ML-r²SCAN predicts that As and Bi on each other's sites in TlGa34BiAs36 (C2/m) (charge: 0) has an energy to exchange two nearby atoms of 0.42 eV.

ML-r2SCAN with hybrid band edges predicts that the a-P₀.₈In₀.₂O₂.₃/ML MoS₂ insulator-semiconductor interface (remark: a learned potential made the glass; this method failed a lab check) has an electron barrier of 1.91 eV.

ML-r²SCAN predicts that rhombohedral Na3 Pa1 S8 Y3 (R3̄m) has a hole mass of 24.0 m_e.

ML-r2SCAN+rVV10 predicts that a-Si–B–N–H (29 at.% Si, 21 at.% B, 39 at.% N and 11 at.% H, ρ = 3.365 g/cm³) (remark: a learned potential made the glass) has a Young's modulus of 374 GPa.

ML-r2SCAN+rVV10 gives tetragonal Ba1 In2 V1 (P4mm) a plasma frequency of 2.70 eV.

ML-r2SCAN+rVV10 gives monoclinic Cl6 Ga1 U1 (C2/m) a formation energy of -1.70 eV/atom.

ML-r2SCANh gives triclinic As3 Ga7 Ge1 S4 (P1) a formation energy of -0.57 eV/atom.

ML-r²SCAN gives an Ag₃Tl/a-Al₂O₃ stack (remark: a learned potential made the glass) a unrelaxed work of separation of 0.40 J/m².

ML-r2SCAN+rVV10 gives F-43m BeS(110) on Ia-3 In2O3(100) (remark: this method failed a lab check) a work of separation of 1.34 J/m².

ML-r²SCAN gives monoclinic Ge8 Lu4 N17 Na2 P1 (Cm) an electronic permittivity by r2SCAN of 5.24.

ML-r²SCAN predicts that orthorhombic Ba1 Ge3 Hf2 O12 Sn1 (P2₁2₁2₁) has a bulk modulus of 75 GPa.

ML-r2SCAN+rVV10 predicts that amorphous S40Ga26P17Ge17 oxide (remark: a learned potential made the glass) has a Young's modulus of 50.7 GPa.

ML-r2SCAN+U predicts that Li5Ni3Co2O10 (P1) has a shear modulus of 86 GPa.

ML-r2SCAN+rVV10 with HSE06 band edges gives Fm-3m CaS(100) on I-42m Cu2MgGeSe4(001) a valence offset (film less substrate) of -0.97 eV.

ML-r2SCAN+rVV10 with HSE06 band edges gives a S vacancy defect in rhombohedral Cs1 Gd1 S2 (R3̄m) (at the chemical potential limit most favorable to the defect) (remark: further charges may be stable) a formation energy with Fermi level in mid gap of -0.44 eV.

ML-r²SCAN predicts that a neutral W vacancy defect in cubic Al6 P8 W7 (Im3̄m) (tungsten chemical potential at its upper limit) has a formation energy of 0.83 eV.